# Learned estimates of DFT results for materials that may not exist (not calculations)

## Cd(NH3)F2·H2S (Cm)
ML-r2SCAN+D4 results
compression modulus: 39.1 GPa

## Ga2GeO5 (110) surface (Pnnm)
ML-r²SCAN results
VBM depth below vacuum: 7.91 eV

## AuAl2 on ZnO(10-10)
ML-r2SCAN with HSE06 band edges results
remark: this method failed a lab check
Schottky barrier Φ_n: -0.30 eV

## amorphous molybdenum-titanium (54 at.% Mo and 46 at.% Ti)
ML-r²SCAN results
remark: a learned potential made the glass
density ρ: 7.47 g/cm3

## Ca2PdSb2 (C2/m)
ML-r2SCAN+rVV10 results
plasma frequency: 2.62 eV

## ZrCu2F8 (C2/m)
ML-HSE results
high-frequency dielectric constant: 2.38

## largely disordered PtZr/Al2O3 stack
ML-r²SCAN results
remark: a learned potential made the glass; this method failed a lab check
metal gate effective work function: 3.75 eV

## MgZnGe2As3P (P1)
ML-r2SCAN and r2SCAN+rVV10 results
high-frequency dielectric constant: 10.9